Surrogate-model predictions

monoclinic HfO$_2$ [P2$_1$/c, no. 14], (Re$_{Hf}$ + Cu$_{Hf}$) complex | ML-predicted HSE06 (remark: shallow levels aren't counted) | E(+/0) - E$_{VBM}$ 2.11 eV
4H-SiC [P6$_3$mc, no. 186], Sn$_{i}$ migration, q=+4 | estimated HSE06 | migration barrier 3.72 eV